Crystal	Space group	Case	Method	Remark	Result
C$_9$H$_{17}$NO$_6$	#4	(001) slab	ML-r2SCAN+rVV10	-	VBM depth below vacuum 5.74 eV
BaAg$_2$SiTeS$_3$	#1	-	ML-r2SCAN+rVV10	-	valence-band hole effective mass 0.46 m_e
BaGe$_7$P$_{12}$	#148	-	ML-r2SCAN and r2SCAN+rVV10	-	ε$_s$ 15.6
Ta(110) on a Sn-terminated SrSnO$_3$(010) (orthorhombic perovskite type) substrate	-	-	ML-r2SCAN+rVV10	this method failed a lab check	work of interfacial separation per unit area 3.85 J/m^2
Hf$_2$Zr$_2$Fe$_2$In$_5$	#10	(10$\bar{1}$) slab	an ML model of the study of adsorption in HSE06 (starting from r2SCAN's structures)	-	H adsorption energy (HSE06) -0.64 eV
a-SiO$_2$/a-HfO$_2$ heterostructure with a ternary oxide interlayer of 75 cation% Gd and 25 cation% Ac	-	-	ML-r2SCAN	a learned potential made the glass; this method failed a lab check; the HfO2 is largely crystalline	ΔVt -0.498 V
Co$_2$FeW	#225	-	ML-PBEsol	-	ρ(300 K) 19.6 μΩ cm
Cu$_3$VSe$_4$(110) grown on ScVO$_4$(101)	-	-	ML-r2SCAN+rVV10	this method failed a lab check	interface separation energy 0.74 J/m^2